Machine-learning estimates, not calculations

Zr₅Al₃C (10-10) on a SrTiN₂ (001) substrate by ML-estimated r²SCAN+rVV10 (remark: this method failed a lab check: work of separation) → work of separation (WoS) 1.4 J/m²
MgAl₂O₄ (110) on a SrF₂ (110) substrate by ML-estimated r²SCAN+rVV10 → work of separation (WoS) 1.1 J/m²
Li (110) on an AuBr (001) substrate by ML-estimated r²SCAN+rVV10 (remark: this method failed a lab check: work of separation) → work of separation (WoS) 1.5 J/m²
Ca (111) on a Nb₃Si₂ (110) substrate by ML-estimated r²SCAN+rVV10 → work of separation (WoS) 2.3 J/m²
In (110) on a monoclinic HfO₂ (10-1) substrate by ML-estimated r²SCAN+rVV10 (remark: this method failed a lab check: work of separation) → work of separation (WoS) 0.7 J/m²
PtGe₂ (110) on a TiAl₃ (001) substrate by ML-estimated r²SCAN+rVV10 → work of separation (WoS) 2.6 J/m²
K₃Bi (10-10) on a NaO (0001) substrate by ML-estimated r²SCAN+rVV10 → work of separation (WoS) 0.6 J/m²
P-6m2 NbN(10-10) on P6/mmm YGa2(0001) by ML-estimated r²SCAN+rVV10 → work of separation (WoS) 3.1 J/m²
Pd (111) on a Hf₅Te₄ (110) substrate by ML-estimated r²SCAN+rVV10 → work of separation (WoS) 2.8 J/m²
Pm-3m LaZn(110) on P21/c SrBiO3(10-1) by ML-estimated r²SCAN+rVV10 (remark: this method failed a lab check: work of separation) → work of separation (WoS) 3.8 J/m²
V (110)/diamond-type C (111) interface by ML-estimated r²SCAN+rVV10 (remark: this method failed its lab check) → interfacial cleavage energy 3.4 J/m²
CaBr₂ (110) on a Cu₂HgGeS₄ (110) substrate by ML-estimated r²SCAN+rVV10 → work of separation (WoS) 0.4 J/m²
BaZrO₃ (100) on a BiOF (001) substrate by ML-estimated r²SCAN+rVV10 → work of separation (WoS) 0.8 J/m²
CuZn(110) on RuO2(101) (rutile structure) by ML-estimated r²SCAN+rVV10 (remark: this method has passed no lab check, and failed one on pairs that react) → interfacial cleavage energy 2 J/m²
CoPt (101) on a NbTe₄ (111) substrate by ML-estimated r²SCAN+rVV10 → work of separation (WoS) 1.9 J/m²
Pt₂Si (100) on a Si (100) substrate by ML-estimated r²SCAN+rVV10 (remark: this method failed a lab check: work of separation) → work of separation (WoS) 3.2 J/m²
PtGe (101) on an AlF₃ (01-12) substrate by ML-estimated r²SCAN+rVV10 (remark: this method failed a lab check: work of separation) → work of separation (WoS) 0.3 J/m²
Cs (100) on a NbRuSb (100) substrate by ML-estimated r²SCAN+rVV10 (remark: this method failed a lab check: work of separation) → work of separation (WoS) 1.1 J/m²
Pd (110) on a Cu₂S (102) substrate by ML-estimated r²SCAN+rVV10 (remark: this method failed a lab check: work of separation) → work of separation (WoS) 2.5 J/m²
Ru (10-10) on a NdS (100) substrate by ML-estimated r²SCAN+rVV10 → work of separation (WoS) 3 J/m²
ScNi₂ (111) on a FeNi (001) substrate by ML-estimated r²SCAN+rVV10 → work of separation (WoS) 4.4 J/m²
Pd₂Ge (11-21) on a MgF₂ (101) substrate by ML-estimated r²SCAN+rVV10 (remark: this method failed a lab check: work of separation) → work of separation (WoS) 0.5 J/m²
HfSi (210) on an AlN (11-20) substrate by ML-estimated r²SCAN+rVV10 (remark: this method failed a lab check: work of separation) → work of separation (WoS) 2.2 J/m²
Ni₃N (0001) on a ZrC (100) substrate by ML-estimated r²SCAN+rVV10 → work of separation (WoS) 3.4 J/m²